Estimates for ideal, clean interfaces

ML-estimated r²SCAN+rVV10 gives the tetragonal MoSi<sub>2</sub>(001)/cubic ErAs(100) interface a separation work of 1.61 J m⁻².

ML-estimated r²SCAN+rVV10 predicts that Fm-3m TiN(100) on Pnma GdAlO3(001) (remark: this method failed a lab check: work of separation) has a separation work of 1.51 J m⁻².

ML-estimated r²SCAN+rVV10 predicts that the hexagonal Co(10-11)/tetragonal Cu<sub>2</sub>CdSnTe<sub>4</sub>(101) interface (remark: this method failed a lab check: work of separation) has a separation work of 2.08 J m⁻².

ML-estimated r²SCAN+rVV10 gives the tetragonal AgGaTe<sub>2</sub>(110)/tetragonal ZnSnSb<sub>2</sub>(110) interface a separation work of 1.02 J m⁻².

ML-estimated r²SCAN+rVV10 predicts that P-6m2 WC(10-10) on P4/mmm MnGa(001) has a separation work of 5.52 J m⁻².

ML-estimated r²SCAN+rVV10 gives the orthorhombic AlGaN<sub>2</sub>(100) [wurtzite (11-20)]/cubic ZrO<sub>2</sub>(110) interface a separation work of 2.05 J m⁻².

ML-estimated r²SCAN+rVV10 predicts that the tetragonal Gd<sub>2</sub>BiO<sub>2</sub>(101)/cubic Al(110) interface has a separation work of 1.21 J m⁻².

ML-estimated r²SCAN+rVV10 gives Pm-3m CoGa(110) on Pnma Ni2Si(001) a separation work of 3.14 J m⁻².

ML-estimated r²SCAN+rVV10 gives the cubic ErMg(111)/hexagonal Ta<sub>2</sub>GaC(0001) interface a separation work of 3.5 J m⁻².

ML-estimated r²SCAN+rVV10 predicts that Fm-3m MgO(100) on P42/mnm CoF2(110) has a separation work of 0.96 J m⁻².

ML-estimated r²SCAN+rVV10 gives the orthorhombic VB(111)/cubic PrH<sub>2</sub>(110) interface a separation work of 2.11 J m⁻².

ML-estimated r²SCAN+rVV10 gives the hexagonal NbB<sub>2</sub>(11-20)/orthorhombic Ta<sub>3</sub>N<sub>5</sub>(110) interface (remark: this method failed a lab check: work of separation) a separation work of 2.64 J m⁻².